Machine-learning estimates for possibly hypothetical materials.

Within ML-r²SCAN+U, the (1$\bar{1}$1) surface of Fe$_{4}$O$_{11}$P$_{2}$ (P$\bar{1}$, no. 2) (from the bulk band edges) is found to have an ionization potential of 7.72 eV.
Bi$_{2}$GeO$_{5}$(100) deposited on HfSe$_{2}$(0001) was studied in ML-r²SCAN+rVV10 with HSE06 band edges, where its valence offset (film less substrate) equals -1.99 eV.
Co$_{7}$La$_{9}$O$_{44}$SeTe$_{7}$ (Pbcn, no. 60) was studied in ML-r2SCAN meta-GGA, where its shear modulus equals 61 GPa.
Nb3PdB4 (Pmmm) was studied in ML-r2SCAN meta-GGA, where its predicted band gap equals 0.00 eV.